Output of a DFT surrogate for real and hypothetical materials (not first-principles results)

Crystal & Space group & Theory & Shear modulus μ [GPa] \\
\hline
orthorhombic MgTi3Zn4 & Pmmm, No. 47 & ML-DFT (r2SCAN) & 55 \\
Hf4Sc2Cu5Sn4Pd5 & P4/mmm & ML-DFT (r2SCAN) & 45.3 \\
tetragonal K2CaV4O12 & P4/nbm, No. 125 & ML-DFT (r2SCAN) & 24.3 \\
trigonal Sr3ZnSb2O9 & P-3m1, No. 164 & ML-r2SCAN+U & 83 \\
tetragonal Li5Nd10Te2Se6S4 & I4/m, No. 87 & ML-DFT (r2SCAN) & 35.3 \\
tetragonal Sr4PdPt & I4_1/amd, No. 141 & ML-DFT (r2SCAN) & 14.4 \\
monoclinic SrRhTe4 & P2/m, No. 10 & ML-r2SCAN+rVV10 & 16.1 \\
tetragonal GaMo2O6 & P4_2/mnm, No. 136 & ML-DFT (r2SCAN) & 115 \\
monoclinic NiSbO3 & P2_1/c, No. 14 & ML-r2SCAN+U & 69 \\
tetragonal Mg3Co2O6 & I4/mmm, No. 139 & ML-DFT (r2SCAN) & 90 \\
tetragonal Sc3Sb2Au & P4/mmm, No. 123 & ML-DFT (r2SCAN) & 34.8 \\
orthorhombic Rh2AsO6 & Pnnm, No. 58 & ML-DFT (r2SCAN) & 102 \\